Approximate values from a learned model (not first-principles results):

V₄Fe₁₃Mo₄Ru₃Rh₃ in No. 38
functional: ML-r²SCAN
D(E_F) with spin-orbit interaction: 0.80 per eV per atom

Al₂Zn₃GaNO₆ in No. 2, T = 300 K
functional: ML-r²SCAN
percentage contribution of four-phonon processes to the scattering of heat-carrying phonons: 5.69